A fitted model's guesses for known or invented materials (not simulated directly).

ML-r²SCAN+rVV10 run on bilayer GaSiTe (remark: this method failed a lab check) finished: interlayer separation energy = 0.255 J/m2
ML-r²SCAN+rVV10 run on bilayer VTe2I2 (remark: this method failed a lab check) finished: interlayer separation energy = 0.236 J/m2
ML-r²SCAN+rVV10 run on two-layer CdCl2 (remark: this method failed a lab check) finished: interlayer separation energy = 0.181 J/m2
ML-r²SCAN+rVV10 run on two-layer ZrNI (remark: this method failed a lab check) finished: interlayer separation energy = 0.261 J/m2
ML-r²SCAN+rVV10 run on two-layer Pd3Pb2Te2 (remark: this method failed a lab check) finished: interlayer separation energy = 0.572 J/m2
ML-r²SCAN+rVV10 run on two-layer NaAlBr4O12 (remark: this method failed a lab check) finished: interlayer separation energy = 0.498 J/m2
ML-r²SCAN+rVV10 run on bilayer VPS4 (remark: this method failed a lab check) finished: interlayer separation energy = 0.246 J/m2
ML-r²SCAN+rVV10 run on bilayer MnSe2 (remark: this method failed a lab check) finished: interlayer separation energy = 0.316 J/m2